Machine-learning estimates, not calculations

Formula & Space group & System & Functional & Result \\
\hline
C & Fd-3m & Ag in interstitial configuration carrying total charge 0, diamond-cubic & estimated r2SCAN & migration energy 1.76 eV \\
TiSi2 & Fddd & Sn on the Si site paired with a Si vacancy, C54 & ML-r2SCAN & long-range migration barrier 1.19 eV \\
ZnO & P63mc & migration of interstitial Mn, wurtzite, charge +3 & ML-estimated r2SCAN & migration barrier 0.86 eV \\
Si2N2O & Cmc21 & Te interstitial [0], orthorhombic & ML-r2SCAN & energy barrier for diffusion (excluding formation) 0.75 eV \\
SiGe, ordered as zinc blende (the real alloy is random) & - & mobile interstitial Fe, q = +2 & ML-predicted HSE06 & long-range migration barrier 0.81 eV \\
SiC & - & interstitial Cr atoms carrying total charge 0, 3C & estimated r2SCAN & migration barrier 2.49 eV \\
monoclinic HfO2 & - & interstitially diffusing Cr in charge state +1 & estimated r2SCAN & migration barrier 2.95 eV \\
BAs & F-43m & Br_i, q = -1, zinc-blende & estimated HSE06 & migration barrier 1.36 eV \\
β-Si3N4 & - & interstitial Te atoms in the +2 charge state & ML-estimated r2SCAN & migration energy 0.21 eV \\
ZnSe & F-43m & Sr hopping via vacancies, zinc-blende, on Zn's site, paired with a vacancy of Zn, charge -2 & ML-predicted HSE06 & migration energy 1.9 eV \\
CdTe & F-43m & Hf on Cd moving with a neighbouring V_Cd, q = -1, zinc-blende & ML-predicted HSE06 & migration barrier 1.47 eV \\
Cu2O & - & Cd on interstitial sites in charge state 0, cuprite & surrogate r2SCAN & kinetic barrier to long-range diffusion 0.36 eV \\